Learned estimates of DFT results (not first-principles results):

ML-r2SCAN+rVV10 gives a two-layer LaTe2S slab (remark: this method failed a lab check) an interfacial work of separation of 0.381 J m-2.